Rough figures, taken from calculations and perturbed at random

## alpha-quartz SiO2 [P3221], As on Si's site next to a vacancy of O
approximate HSE06 results
remark: at or just beyond a band edge in HSE06
(-/2-) defect level above the top of the valence band: 7.96 eV

## bixbyite diindium trioxide, complex of fluorine in an interstitial position and a nitrogen-on-oxygen substitution (F_{i}–N_{O})
approximate HSE06 results
remark: N_O–F_i(+1) can rearrange into a lower defect; the host may rearrange around N_O–F_i(+1); N_O–F_i(0) can rearrange into a lower defect; the host may rearrange around N_O–F_i(0); N_O–F_i can rearrange into a lower defect
(+/0) defect level above the top of the valence band: 2 eV

## 4H-carborundum [P63mc, No. 186], carbon vacancy (VC)
approximate HSE06 results
(-/2-) defect level above the top of the valence band: 3.4 eV

## HfZrO4 [Pc], La on Hf's site next to Sr on Hf's site, an ordered alloy
approximate HSE06 results
remark: the host may rearrange around La_Hf–Sr_Hf(+1)
(+/0) defect level above the top of the valence band: 0.5 eV